Surrogate-model predictions

compound & symmetry & case & theory & remark & result \\
\hline
HfZrO4 & Pc & Mg-on-Hf substitution with a single Na atom replacing Zr as its nearest neighbour, an ordered alloy & ML-HSE06 & shallow levels aren't counted & (0/-1) level measured from the valence band maximum 0.98 eV \\
ZrSiO4 & I41/amd & 1NN complex of Sn on the Zr sublattice with one Fe atom in place of a host Zr atom & estimated HSE06 & shallow levels aren't counted & ε(+1/0) − E_V 0.7 eV \\
silicon & - & Nb_Si-Te_Si complex & ML-predicted HSE06 & shallow levels aren't counted & +3/+2 level relative to the VBM 0.03 eV \\
crystalline InGaZnO4, with Ga and Zn ordered in rows & - & nearest-neighbour pair of Cd substituting for Ga and an extra Mn atom between lattice sites & ML-predicted HSE06 & shallow levels aren't counted & (+2/+1) level measured from the valence band maximum 1.46 eV \\
rutile TiO2 & P42/mnm & F on O's site next to Si on O's site & ML-estimated HSE06 & shallow levels aren't counted & ε(0/-1) − E_V 3.1 eV \\
diamond & - & substitutional Sb on the C site paired with an interstitial O atom at nearest-neighbour distance & ML-HSE06 & shallow levels aren't counted & +1/-1 charge-state transition energy above the VBM 2.75 eV \\
monoclinic ZrO2 & - & nearest-neighbor pair of sulfur in place of one oxygen atom and a molybdenum atom occupying a zirconium site & surrogate HSE06 & shallow levels aren't counted & ε(+8/+6) − E_V 0.61 eV \\
β-Ga2O3 & C2/m & C_Ga-Mo_Ga pair & ML-predicted HSE06 & shallow levels aren't counted & +3/+2 charge-state transition energy above the VBM 1.92 eV \\